## KMnSb (space group P21/m), neutral Sb vacancy, Sb-rich
ML-r²SCAN results
energy of formation: 3.41 eV

## Sr9Li2Hg4O14 (space group C2/m), neutral Sr monovacancy (V_Sr), under strontium-rich conditions
ML-r²SCAN results
energy of formation: 8.09 eV

## SbAlLa2O6 (space group C2/c), neutral O monovacancy (V_O), under oxygen-rich conditions
ML-r²SCAN results
energy of formation: 4.72 eV

## potassium ethanedioate (space group Pbam), neutral O monovacancy (V_O), under oxygen-rich conditions
ML-r²SCAN results
energy of formation: 4.21 eV

## Ti2CuAu3 (space group Fmmm), neutral Cu vacancy, Cu-rich
ML-r²SCAN results
energy of formation: 1.11 eV

## Na2W3Se3S (space group P1), neutral Se monovacancy (V_Se), under selenium-rich conditions
ML-r2SCAN+rVV10 results
energy of formation: 3.52 eV

## Pd2Rh3 (space group I4/mmm), neutral Pd vacancy, Pd-rich
ML-r²SCAN results
energy of formation: 1.45 eV

## NaIrSe2 (space group R-3m), neutral Ir monovacancy (V_Ir), under iridium-rich conditions
ML-r2SCAN+rVV10 results
energy of formation: 1.89 eV

## YFeGa (space group P4nc), neutral Fe monovacancy (V_Fe), under iron-rich conditions
ML-r²SCAN results
energy of formation: 0.91 eV

## YCo3Si2 (space group P6/mmm), neutral Si monovacancy (V_Si), under silicon-rich conditions
ML-r²SCAN results
energy of formation: 3.17 eV

## MnPtO3 (space group R3c), neutral Mn monovacancy (V_Mn), under manganese-rich conditions
ML-r²SCAN results
energy of formation: 3.89 eV

## K2NaNi3O6 (space group P-1), neutral K monovacancy (V_K), under potassium-rich conditions
ML-r²SCAN results
energy of formation: 3.08 eV

## cubic double perovskite Ba2CaOsO6, neutral O monovacancy (V_O), under oxygen-rich conditions
ML-r²SCAN results
energy of formation: 3.74 eV

## Y3Pd7P4 (space group C2/m), neutral Y monovacancy (V_Y), under yttrium-rich conditions
ML-r²SCAN results
energy of formation: 4.17 eV

## CsCd4Fe5S12 (space group P1), neutral S vacancy, S-rich
ML-r²SCAN results
energy of formation: 2.11 eV

## Hf3Zn4Sn4 (space group I-42m), neutral Zn monovacancy (V_Zn), under zinc-rich conditions
ML-r²SCAN results
energy of formation: 0.64 eV

## copper(II) uranate (space group P2_1/c), neutral Cu monovacancy (V_Cu), under copper-rich conditions
ML-r²SCAN results
energy of formation: 2.96 eV

## CaW6O12 (space group R-3), neutral W vacancy, W-rich
ML-r²SCAN results
energy of formation: 3.82 eV

## Sr2CaMoO6 (space group Fm-3m), neutral Mo vacancy, Mo-rich
ML-r²SCAN results
energy of formation: 14.72 eV

## Ca4SiS2 (space group Cmcm), neutral S monovacancy (V_S), under sulfur-rich conditions
ML-r²SCAN results
energy of formation: 5.08 eV

## MgKCo2O6 (space group P2_1/c), neutral O monovacancy (V_O), under oxygen-rich conditions
ML-r2SCAN+U results
energy of formation: 0.55 eV

## Al4GeAs2Se (space group C2/m), neutral As vacancy, As-rich
ML-r2SCAN+rVV10 results
energy of formation: 4.02 eV

## CaCr4Se10 (space group Pmm2), neutral Cr vacancy, Cr-rich
ML-r2SCAN+U results
energy of formation: 3.55 eV

## BaMg7Ag5 (space group Imm2), neutral Ag monovacancy (V_Ag), under silver-rich conditions
ML-r²SCAN results
energy of formation: 0.91 eV

## La3Au5 (space group Cmcm), neutral La vacancy, La-rich
ML-r²SCAN results
energy of formation: 2.96 eV

## ordered AlAs0.25P0.75 (space group P-43m), neutral P monovacancy (V_P), under phosphorus-rich conditions
ML-r²SCAN results
energy of formation: 4.61 eV

## LiBeB15P4S7 (space group P42/m), neutral S vacancy, S-rich
ML-r²SCAN results
energy of formation: 4.43 eV

## Si24TeSe47 (space group P1), neutral Se monovacancy (V_Se), under selenium-rich conditions
ML-r²SCAN results
energy of formation: 1.14 eV

## TlOsOBr4 (space group C2/m), neutral O monovacancy (V_O), under oxygen-rich conditions
ML-r²SCAN results
energy of formation: 3.74 eV

## Co2SiAl (space group Fm-3m), neutral Co monovacancy (V_Co), under cobalt-rich conditions
ML-r²SCAN results
energy of formation: 0.76 eV

## SrHo2PdO5 (space group P4/mbm), neutral Sr monovacancy (V_Sr), under strontium-rich conditions
ML-r²SCAN results
energy of formation: 7.43 eV

## lanthanum orthoborate (space group C2/c), neutral B monovacancy (V_B), under boron-rich conditions
ML-r²SCAN results
energy of formation: 9.55 eV